Estimates for ideal, clean interfaces

cubic TiW(110) [bcc (110)] on an orthorhombic YF3(010) substrate; surrogate r2SCAN+rVV10 (remark: this method failed a lab check: work of separation); interface separation energy 0.97 J m⁻²
tetragonal Ir3Si(001) on a hexagonal LaCu2(10-11) substrate; surrogate r2SCAN+rVV10; interface separation energy 3.98 J m⁻²
I4/mcm Ni2B(101) on C2/m BiS2(110); surrogate r2SCAN+rVV10 (remark: this method failed a lab check: work of separation); interface separation energy 1.95 J m⁻²
cubic AlP(110) on a cubic K2SnCl6(110) substrate; surrogate r2SCAN+rVV10; interface separation energy 0.36 J m⁻²
β-Ta2N(0001) on a cubic LaZn(111) substrate; surrogate r2SCAN+rVV10; interface separation energy 3.15 J m⁻²
hexagonal Hf(0001) on a rhombohedral RbLaO2(10-14) substrate; surrogate r2SCAN+rVV10 (remark: this method failed a lab check: work of separation); interface separation energy 1.16 J m⁻²
fcc Au(100) on a hexagonal Zr(0001) substrate; surrogate r2SCAN+rVV10; interface separation energy 4.13 J m⁻²
P63/mmc Mg(0001) on Pmn21 Cu2CdSiSe4(010); surrogate r2SCAN+rVV10 (remark: this method failed a lab check: work of separation); interface separation energy 0.59 J m⁻²